All results below come from a machine-learned surrogate that estimates what the named method would give; none is a calculation or measurement. Some random noise has been added.

Using ML-HSE06, we find that the pairing energy (isolated neutral defects minus neutral pair, positive if bound) for a defect pair in SiGe with the Bi_Si substitutional defect next to Sb at a site normally held by Si is about 0.5 eV.
We report the ML-HSE06 pairing energy (isolated neutral defects minus neutral pair, positive if bound) for SiGe (F-43m) with the Na interstitial sitting right next to Pt occupying one Ge site as about 1.36 eV.
In this work, the neutral binding energy (referenced to the two isolated neutral defects, positive if pairing is favoured) for substitutional Sr on the Si site adjacent to Hf at a site normally held by Ge in SiGe, ordered as zinc blende (the real alloy is random) at the ML-HSE06 level is 2.33 eV.
The ML-HSE06 value of the interstitial binding energy (relative to the existing neutral cluster and a distant neutral interstitial, positive if bound) for the defect in silicon made by adding the Zn interstitial to the vacancy-dopant cluster Al4V is 2.1 eV.
We report the ML-HSE06 binding energy (separated minus paired, all defects neutral) for the nearest-neighbour pair of Re at a site normally held by Ge and a single W atom replacing Ge in germanium as 1.5 eV.
ML-HSE06 predicts the binding energy (separated minus paired, all defects neutral) for Nb at a site normally held by Ge and O at a site normally held by Ge in adjacent positions in the germanium lattice to be 2.67 eV.
Going by ML-HSE06, the defect-pair binding energy for a pair of adjacent defects in SiGe (F-43m) comprising P on the Si sublattice and the Al_Ge substitutional defect (remark: all defects neutral) should be 2.3 eV.
